F-43m CdTe (110) with a Pmmn CuTe (001) overlayer by ML-r2SCAN+rVV10 (remark: this method failed a lab check) → work of separation per unit area 0.20 J/m^2
β-AlxIn1−xGaO3 (x = 0.75)/β-(AlxGa1−x)2O3 (x = 0.75) interface on a (010) β-Ga2O3 substrate by an ML model of a dielectric-dependent hybrid + spin-orbit coupling (remark: this method failed a lab check) → conduction band lineup (β-Al1.5Ga0.5O3 measured from β-Al0.75In0.25GaO3) 0.95 eV
Cu5H2F12 [P21/c] by ML-r²SCAN → rigidity modulus 25.8 GPa
amorphous HfAlMgOxNy (Hf:Al:Mg = 46:44:10, O:N = 95:5) by ML-r2SCAN+rVV10 (remark: a learned potential made the glass) → ρ 6.68 g cm⁻³
Ti2GaB12Mo7 [P21/m] by ML-r²SCAN → rigidity modulus 192 GPa
film of Fm-3m NiO (100) on I-42d CdGeAs2 (100) by ML-r2SCAN+rVV10 with HSE06 band edges → valence band lineup (NiO measured from CdGeAs2) -1.45 eV
NaPb2IO6 [P2_1/c] by ML-r²SCAN → effective hole mass 2.92 m_0
melt-quenched amorphous Se0.5As0.33Sb0.17 by ML-HSE06 (remark: a learned potential made the glass) → estimated bandgap energy with band tails omitted 1.95 eV